Properties predicted by machine learning for real and hypothetical materials (not first-principles results)

Q: What does ML-DFT (r2SCAN) give for the interface between hafnium digermanide and gallium nitride (0001)?
A: The interfacial energy is 0.6 J m⁻².

Q: What does ML-DFT (r2SCAN) give for the interface between titanium silicon carbide and gallium phosphide (110)?
A: The interfacial energy is -0.9 J m⁻².